crystal; space group; theory; remark; result
TiNi15Al4 (104) surface; P4/mmm; ML-RPBE; -; RPBE adsorption energy of S -2.2 eV
ordered SrS0.2Se0.8; I4/m; ML-r2SCAN and r2SCAN+rVV10; -; clamped-ion dielectric permittivity ε(∞) 4.6
largely disordered Hf3Pt on amorphous ZrO2 with 2 O/nm² between them; -; ML-DFT-r2SCAN; "a learned potential made the glass; this method failed a lab check"; effective metal work function 3.6 eV
In0.625Al0.375As0.5625P0.4375/Cd0.0625Zn0.9375Te heterostructure, (110) orientation, at the in-plane lattice constant of InP; -; ML-HSE06 + spin-orbit coupling; this method failed a lab check; valence band offset (In0.625Al0.375As0.5625P0.4375 relative to Zn0.9375Cd0.0625Te) -0.5 eV
SrSmCuS3 (110) surface; Fm-3m; ML-DFT-r2SCAN; 4f levels left out; IP 4.3 eV
LaCr12N13; P1; ML-r2SCAN+D4; -; shear modulus of elasticity 125 GPa
tetragonal RbAlF4(001) covered by rhombohedral Bi(01-12); -; ML-r2SCAN+rVV10; this method failed a lab check; separation work 0.1 J m⁻²
Sr2Y3AlGe2Rh5; P-4m2; ML-DFT-r2SCAN; -; predicted band gap 0.0 eV